Surrogate-model predictions

Compound, Space group, Case, Theory, Remark, Result
monoclinic HfO2, -, Co_i-H_i pair, surrogate HSE06, shallow levels aren't counted, transition level above valence band (-1/-2) 5.31 eV
"Hf0.5Zr0.5O2 in hafnia's polar orthorhombic form, with Hf and Zr in alternate (001) planes", -, Ga occupying one Hf site paired with substitutional Si on the Zr site at nearest-neighbour distance, estimated HSE06, shallow levels aren't counted, +1/0 ionization level above the VBM 0.8 eV
rutile GeO2, P42/mnm, Ca on the Ge site paired with a Se atom occupying an O site, ML-predicted HSE06, shallow levels aren't counted, thermodynamic 0/-1 level above the valence band 1.92 eV
α-Al2O3, R-3c, missing oxygen atom beside substitutional iron on the aluminum sublattice, estimated HSE06, shallow levels aren't counted, ε(-1/-2) − E_V 7.07 eV
β-Si3N4, -, complex of In replacing a Si atom and the Si vacancy, surrogate HSE06, shallow levels aren't counted, location of ε(-2/-3) above the valence band edge 2.31 eV
α-quartz SiO2, -, F on O's site next to interstitial Cu, ML-predicted HSE06, shallow levels aren't counted, transition level for +2/0 relative to the VBM 3.35 eV
InGaZnO4, P2/m, "substitutional Lu on the Zn site and interstitial F on neighbouring sites, an ordered alloy", ML-predicted HSE06, shallow levels aren't counted, ε(+1/0) referenced to the valence band edge 0.55 eV
zinc-blende GaAs, -, Cu on Ga's site next to Mg on Ga's site, ML-HSE06, shallow levels aren't counted, transition level above valence band (0/-1) 0.09 eV
β-Ga2O3, -, Li on Ga's site next to interstitial Cr, estimated HSE06, shallow levels aren't counted, transition level above valence band (0/-1) 3.92 eV
BN, F-43m, Cl on N's site next to Hf on B's site, surrogate HSE06, shallow levels aren't counted, thermodynamic +3/+1 level above the valence band 3.01 eV
bulk 2H-MoS2, -, interstitial Ni atom adjacent to the Y_Mo substitutional defect, surrogate HSE06, shallow levels aren't counted, transition level above valence band (0/-1) 0.22 eV
ZB InP, -, vacancy of In next to interstitial F, ML-HSE06, shallow levels aren't counted, transition level for +1/0 relative to the VBM 0.33 eV
4H-SiC, -, single F interstitial and an interstitial Fe atom on neighbouring sites, ML-HSE06, shallow levels aren't counted, (+1/0) level measured from the valence band maximum 1.03 eV
sinoite (Si2N2O), -, complex of Ge at a Si site and an O atom occupying a N site, ML-HSE06, shallow levels aren't counted, -1/-3 level relative to the VBM 6.51 eV
diamond (C), -, complex of substitutional Cr on the C sublattice and a Mg atom occupying a C site, ML-predicted HSE06, shallow levels aren't counted, energy of the 0/-1 transition above the valence band top 3.65 eV
wurtzite AlN, -, Zr_Al-Ni_i complex, surrogate HSE06, shallow levels aren't counted, transition level above valence band (+3/+2) 0.43 eV
bixbyite Y2O3, -, 1NN complex of substitutional Si on the O site with a single Na interstitial, surrogate HSE06, shallow levels aren't counted, +1/0 level relative to the VBM 3.21 eV
monoclinic ZrO2, P21/c, Fe on Zr's site next to Ti on Zr's site, ML-HSE06, shallow levels aren't counted, position of the +2/+1 level above the VBM 0.33 eV
diamond cubic Si, Fd-3m, "interstitial Fe paired with an extra, interstitial Mn atom", estimated HSE06, shallow levels aren't counted, transition level above valence band (+2/+1) 0.34 eV
wurtzite GaN, -, N_i interstitial beside hafnium substituting for gallium, ML-predicted HSE06, shallow levels aren't counted, ε(+2/+1) above the valence band maximum 0.93 eV